Wherever a method is named below, the value is a machine-learned estimate of what it would give, not a calculation or measurement. Some random noise has been added.

At the surrogate r2SCAN level, the relaxed work of separation (impurity left on the energetically preferred surface) for an overlayer of Cu(001) on CaF2(111) (fluorite structure) with O impurities at 7.9e14 cm⁻² at the buried interface (remark: not checked against measurements) is about 0.2 J/m².
Note on Co(0001) on SiO2(101) (α-cristobalite structure) with 2.4 H atoms per square nanometre where the two meet (remark: not checked against measurements): relaxed separation work (lower of the values for leaving the impurity on the film or on the substrate) with surrogate r2SCAN is 0.08 J/m².
Density functional theory with surrogate r2SCAN puts the work of separation (relaxed, with the impurity staying on whichever surface gives the lower energy) for a film of La(111) on VB(101) (CrB structure) with C at an areal density of 5.9 nm^-2 at the interface (remark: not checked against measurements) at 2.4 J/m².
With exchange and correlation described by surrogate r2SCAN+rVV10, the relaxed interfacial work of separation for the Sb(0001)/ζ-Fe2N-type W2C(111) interface with 5.4 atoms of Zr per square nanometre (remark: this method has passed no lab check, and failed one on pairs that react) is about 2.8 J/m2.
Property: film-substrate work of separation (including relaxation, with the impurity remaining on the surface where it is more stable); system: Al3Sc(111) deposited over Cl impurities at 1.2e15 cm⁻² on B-ended VB2(0001) (aluminium diboride structure) (remark: not checked against measurements); surrogate r2SCAN value: 0.04 J/m².
According to surrogate r2SCAN+rVV10, the impurity-modified work of separation for TiN(001) on HfO2(100) (polar orthorhombic hafnia structure) with C impurities at 4.0e14 cm⁻² where the two meet (remark: this method failed a lab check: a work of adhesion's change between two substrates) equals about 1.60 J/m2.
What does surrogate r2SCAN give for the work of adhesion (energy per area to part the interface into relaxed surfaces, leaving the impurity where the energy is lower) of the Ni(111)-on-rutile-type SnO2(100) interface carrying Cl at a coverage of 0.33 ML (remark: not checked against measurements)? about 0.1 J/m².
The surrogate r2SCAN data give the interfacial work of separation for Rh(001) on SiO2(0001) (quartz structure) with S impurities at 1.3e15 cm⁻² where the two meet (remark: not checked against measurements) as 0.00 J/m2.
Result for the Na(110)/Sc2O3(110) (bixbyite structure) boundary decorated with Cl at an areal density of 8.8 nm^-2 (remark: this method failed a lab check: a work of adhesion's change between two substrates), surrogate r2SCAN+rVV10 level, relaxed work of separation (cost per unit area of detaching the film, with the impurity on the more favourable face): 0.9 J/m2.
With surrogate r2SCAN+rVV10, the work of separation after relaxation for the Cu(111)/B-ended Mo2B(001) (CuAl2 structure) interface after the addition of 12.3 atoms of S per square nanometre (remark: this method has passed no lab check, and failed one on pairs that react) is about 1.6 J/m2.
The value we adopt for the surrogate r2SCAN work of separation after relaxation of Ti-ended Mn5Si3-type Ti5Si3(10-11) coated with TiAl(101), with 0.83 ML of Cr at the boundary (remark: not checked against measurements) is 3.7 J/m².
